Estimates from a network trained on simulations for known or invented materials (not calculations):

We ran ML-r²SCAN+rVV10 with HSE06 band edges on a film of CuAu(101) on La-ended La2SiO5(010) and found that its n-SBH is 2.86 eV. When a film of Sb(0001) on BaO(110) is calculated with ML-r²SCAN+rVV10 with HSE06 band edges, the n-SBH is 0.87 eV. When a film of Ta(110) on CaTiO3(100) is calculated with ML-r²SCAN+rVV10 with HSE06 band edges, the n-SBH is 0.01 eV. We ran ML-r²SCAN+rVV10 with HSE06 band edges on a film of Rh(001) on BAs(110) and found that its n-SBH is 1.60 eV. We ran ML-r²SCAN+rVV10 with HSE06 band edges on a film of V(110) on BaSO4(001) and found that its n-SBH is 2.74 eV. We ran ML-r²SCAN+rVV10 with HSE06 band edges on a film of Zn(0001) on LiYF4(112) and found that its n-SBH is 3.82 eV. We ran ML-r²SCAN+rVV10 with HSE06 band edges on a film of In(101) on LaInO3(001) and found that its n-SBH is 1.37 eV. We ran ML-r²SCAN+rVV10 with HSE06 band edges on a film of Os(0001) on MgF2(110) and found that its n-SBH is 3.28 eV. When a film of Bi(0001) on NaCl(001) is calculated with ML-r²SCAN+rVV10 with HSE06 band edges, the n-SBH is 3.16 eV. When a film of Mo(110) on HfGeO4(112) is calculated with ML-r²SCAN+rVV10 with HSE06 band edges, the n-SBH is 2.30 eV. When Ta(110) on CuAlO2(01−12) (delafossite structure) is calculated with ML-r²SCAN+rVV10 with HSE06 band edges, the n-SBH is 1.77 eV. We ran ML-r²SCAN+rVV10 with HSE06 band edges on a film of Ir(111) on KBr(001) and found that its n-SBH is 3.00 eV. When a film of Pd(001) on corundum-type Al2O3(0001) is calculated with ML-r²SCAN+rVV10 with HSE06 band edges, the n-SBH is 5.66 eV. When a film of Pt3Sn(111) on LiCl(001) is calculated with ML-r²SCAN+rVV10 with HSE06 band edges, the n-SBH is 4.60 eV. We ran ML-r²SCAN+rVV10 with HSE06 band edges on a film of Ir(001) on LaAlO3(11−20) and found that its n-SBH is 2.15 eV. When a film of Mg(0001) on YPO4(100) is calculated with ML-r²SCAN+rVV10 with HSE06 band edges, the n-SBH is 2.56 eV. When a film of Ru(0001) on diamond-type C(110) is calculated with ML-r²SCAN+rVV10 with HSE06 band edges, the n-SBH is 4.21 eV. When a film of Au(111) on LiGaO2(010) is calculated with ML-r²SCAN+rVV10 with HSE06 band edges, the n-SBH is 2.28 eV. When Sn(100) on WO3(001) (monoclinic tungsten trioxide structure) is calculated with ML-r²SCAN+rVV10 with HSE06 band edges, the n-SBH is 0.21 eV. When a film of Os(0001) on BaF2(110) is calculated with ML-r²SCAN+rVV10 with HSE06 band edges, the n-SBH is 3.91 eV. When a film of Sb(0001) on Sr-ended SrZrO3(101) is calculated with ML-r²SCAN+rVV10 with HSE06 band edges, the n-SBH is 3.15 eV. When a film of Pb(111) on Li-ended LiAlO2(101) is calculated with ML-r²SCAN+rVV10 with HSE06 band edges, the n-SBH is 2.81 eV. We ran ML-r²SCAN+rVV10 with HSE06 band edges on a film of Ti(0001) on LiCl(110) and found that its n-SBH is 2.38 eV. We ran ML-r²SCAN+rVV10 with HSE06 band edges on Ni(001) on AlN(10−10) (wurtzite structure) and found that its n-SBH is 3.22 eV. When a film of RuAl(110) on ZnWO4(010) is calculated with ML-r²SCAN+rVV10 with HSE06 band edges, the n-SBH is 0.50 eV. We ran ML-r²SCAN+rVV10 with HSE06 band edges on a film of Ir(111) on HfSiO4(100) and found that its n-SBH is 3.27 eV. We ran ML-r²SCAN+rVV10 with HSE06 band edges on Pt(001) on V2O5(001) (shcherbinaite structure) and found that its n-SBH is 0.51 eV. When a film of Ni(111) on YOF(0001) is calculated with ML-r²SCAN+rVV10 with HSE06 band edges, the n-SBH is 3.14 eV. When Y(0001) on LaAlO3(11−20) (rhombohedral perovskite structure) is calculated with ML-r²SCAN+rVV10 with HSE06 band edges, the n-SBH is 0.86 eV. When In(101) on SrO-ended SrTiO3(001) (cubic perovskite structure) is calculated with ML-r²SCAN+rVV10 with HSE06 band edges, the n-SBH is 0.54 eV. When a film of Co(0001) on MoO3(100) is calculated with ML-r²SCAN+rVV10 with HSE06 band edges, the n-SBH is 0.36 eV. We ran ML-r²SCAN+rVV10 with HSE06 band edges on Cr(110) on Sr-ended SrZrO3(101) (orthorhombic perovskite structure) and found that its n-SBH is 1.24 eV.